Estimated by a model fitted to DFT

W5Si3(101) (I4/mcm) on Rb2S(111) (Fm-3m) by ML-predicted r2SCAN+rVV10 (remark: this method failed a lab check: work of separation) → work of separation 0.7 J/m²
MoC(10-10) (P-6m2) on YB4(110) (P4/mbm) by ML-predicted r2SCAN+rVV10 → work of separation 4 J/m²
Ca(111) (Fm-3m) on HfSiO4(100) (I41/amd) by ML-predicted r2SCAN+rVV10 (remark: this method failed a lab check: work of separation) → work of separation 1.4 J/m²
Ni3Se2(10-11) (R32) on Nb4N5(100) (I4/m) by ML-predicted r2SCAN+rVV10 → work of separation 1.5 J/m²
Pd3Sn(100) (Pm-3m) on Ni3Se2(01-12) (R32) by ML-predicted r2SCAN+rVV10 → work of separation 1.9 J/m²
Fe(100) (Im-3m) on YSi2(101) (I41/amd) by ML-predicted r2SCAN+rVV10 → work of separation 4.1 J/m²
CrB(111) (Cmcm) on Sr4As2O(001) (I4/mmm) by ML-predicted r2SCAN+rVV10 (remark: this method failed a lab check: work of separation) → work of separation 1.2 J/m²
Rh(111) (Fm-3m) on CoS2(100) (Pa-3) by ML-predicted r2SCAN+rVV10 → work of separation 2.6 J/m²
TiB(101) (Pnma) on NbPd3(001) (I4/mmm) by ML-predicted r2SCAN+rVV10 → work of separation 4.9 J/m²
I4/mmm WSi2(001) on Fd-3m YRh2(100) by ML-predicted r2SCAN+rVV10 → work of separation 4.3 J/m²
Ni3B(010) (Pnma) on SrCl2(111) (Fm-3m) by ML-predicted r2SCAN+rVV10 (remark: this method failed a lab check: work of separation) → work of separation 1 J/m²
Ti(0001)/K-terminated KMgF3(001) by ML-predicted r2SCAN+rVV10 (remark: this method failed a lab check: a work of adhesion's change between two substrates) → work of separation 0.5 J/m²
Ni2B(101) (I4/mcm) on Sn(110) (I41/amd) by ML-predicted r2SCAN+rVV10 → work of separation 2.8 J/m²
Pt2Si(112) (I4/mmm) on Pd(100) (Fm-3m) by ML-predicted r2SCAN+rVV10 → work of separation 3.7 J/m²
Pd(111) (Fm-3m) on Fe2O3(01-12) (R-3c) by ML-predicted r2SCAN+rVV10 (remark: this method failed a lab check: work of separation) → work of separation 1.8 J/m²
Zr2Si(001) (I4/mcm) on Ba2PCl(10-14) (R-3m) by ML-predicted r2SCAN+rVV10 (remark: this method failed a lab check: work of separation) → work of separation 1.4 J/m²
PdCoO2(0001) (R-3m) on HfO2(210) (Pca21) by ML-predicted r2SCAN+rVV10 (remark: this method failed a lab check: work of separation) → work of separation 2.2 J/m²
K2PdCl6(111) (Fm-3m) on InSe(0001) (P63/mmc) by ML-predicted r2SCAN+rVV10 → work of separation 0.2 J/m²
TiB2(10-12) (P6/mmm) on CdSiAs2(101) (I-42d) by ML-predicted r2SCAN+rVV10 (remark: this method failed a lab check: work of separation) → work of separation 1.9 J/m²
P63/mmc Ti3Al(10-10) on Pnnm PtGe2(010) by ML-predicted r2SCAN+rVV10 → work of separation 3.5 J/m²
Y3Ge5(010) (Fdd2) on Pd2Ge(10-10) (P-62m) by ML-predicted r2SCAN+rVV10 → work of separation 2.5 J/m²
Pm-3m HfRu(110) on P-3m1 SrMg2As2(10-11) by ML-predicted r2SCAN+rVV10 (remark: this method failed a lab check: work of separation) → work of separation 1.4 J/m²
Pm-3m YMg(110) on P63/mmc NiSb(10-10) by ML-predicted r2SCAN+rVV10 → work of separation 2.4 J/m²
Pd7Se4(110) (P21212) on LiO(0001) (P63/mmc) by ML-predicted r2SCAN+rVV10 (remark: this method failed a lab check: work of separation) → work of separation 1.1 J/m²